# Machine-learning estimates for real and hypothetical materials (not calculations)

[ML-r2SCAN] YNdSb (P4/nmm), (100) surface: isotropic surface stress f (tensile positive) = 0.90 N/m
[ML-r2SCAN] O2 Te1 (100) surface (P41212, No. 92): isotropic surface stress f (tensile positive) = 0.26 N/m
[ML-r2SCAN] La3 Pt2 (0001) surface (R-3, No. 148): isotropic surface stress f (tensile positive) = 0.67 N/m
[ML-r2SCAN] C1 Cs4 I3 N1 (11-20) surface (R3m, No. 160): isotropic surface stress f (tensile positive) = 0.00 N/m
[ML-r2SCAN] Sn2 U1 (100) surface (Fd-3m, No. 227): isotropic surface stress f (tensile positive) = 0.66 N/m
[ML-r2SCAN+rVV10] C8H10Cl2BiN4O2 (100) surface (C2/c, No. 15): isotropic surface stress f (tensile positive) = 0.07 N/m
[ML-r2SCAN] Ge2 La2 O8 Re1 Yb1 Zr2 (110) surface (Fm-3m, No. 225): isotropic surface stress f (tensile positive) = 0.79 N/m
[ML-r2SCAN] HfMn4Zn (C2/m), (20-1) surface: isotropic surface stress f (tensile positive) = 0.76 N/m
[ML-r2SCAN] Ca3 In1 O12 Sc4 Tl1 (11-20) surface (R-3, No. 148): isotropic surface stress f (tensile positive) = 0.81 N/m
[ML-r2SCAN] Bi1 Ga2 Ir2 Rh2 Ti1 (01-15) surface (R3m, No. 160): isotropic surface stress f (tensile positive) = 2.81 N/m
[ML-r2SCAN] KYW2O8 (C2/c), (001) surface: isotropic surface stress f (tensile positive) = 1.39 N/m
[ML-r2SCAN+rVV10] Li1 O1 Rb1 (114) surface (I4/mmm, No. 139): isotropic surface stress f (tensile positive) = 0.39 N/m